Surrogate-model predictions

formula & functional & remark & ideal work of separation (W_sep) [J m⁻²] \\
\hline
Ia-3 In2O3(110) on R-3 Ba2BiSbO6(10-14) & estimated r2SCAN+rVV10 & - & 1.23 \\
cubic Fe(100)/tetragonal NbAs(001) & estimated r2SCAN+rVV10 & - & 4.2 \\
hexagonal YSi₂(10-10)/orthorhombic ZrPtGe(001) & estimated r2SCAN+rVV10 & - & 3.03 \\
trigonal SrMg₂Bi₂(0001)/GaSe(0001) [P6₃/mmc] & estimated r2SCAN+rVV10 & - & 0.25 \\
cubic Au(111)/orthorhombic Ru₄Si₃(010) & estimated r2SCAN+rVV10 & - & 2.73 \\
rhombohedral KErS₂(0001)/rhombohedral Sb₂TeSe₂(0001) & estimated r2SCAN+rVV10 & - & 0.28 \\
P6/mmm ZrB2(10-11) on I-42d AgAlSe2(101) & estimated r2SCAN+rVV10 & this method failed a lab check: work of separation & 1.46 \\
orthorhombic PdS₂(001)/cubic KMgF₃(100) & estimated r2SCAN+rVV10 & - & 0.45 \\
Pnma NiGe(101) on R-3m Bi(0001) & estimated r2SCAN+rVV10 & - & 1.08 \\
hexagonal Hf(0001)/orthorhombic Na₂S₅(110) & estimated r2SCAN+rVV10 & this method failed a lab check: work of separation & 3.87 \\
cubic HfC(100)/hexagonal Nb₃S₄(10-10) & estimated r2SCAN+rVV10 & - & 1.81 \\
hexagonal Mg(10-10)/orthorhombic ScGe(111) & estimated r2SCAN+rVV10 & - & 1.36 \\
P-3m1 PdTe2(0001) on I4/mmm Pt2Si(101) & estimated r2SCAN+rVV10 & - & 1.81 \\
cubic SrTl(111)/cubic LaPt₂(111) & estimated r2SCAN+rVV10 & - & 2.2 \\
cubic Rh₂P(111)/hexagonal BN(0001) & estimated r2SCAN+rVV10 & this method failed a lab check: work of separation & 0.36 \\
cubic Mo₃Ga(110)/tetragonal Hf₃Si₂(110) & estimated r2SCAN+rVV10 & - & 5.08 \\